A fitted model's guesses for possibly hypothetical materials (not calculations).

Calculations on Mg2Sc2Ag2PtS8 [P1] with ML-r²SCAN+rVV10 yield a static dielectric constant κ of 15. With ML-r²SCAN+U, we obtain for a (110) slab of Hf2FeSbO8 [Immm] a surface formation energy of 1.2 J m⁻².